Output of a DFT surrogate (not simulated directly):

Compound & Functional & Remark & Static dielectric constant ε_0 \\
\hline
glassy 49.3B2O3·31.3BaO·19.4HfO2 & ML-DFT-r2SCAN & a learned potential made the glass & 8.3 \\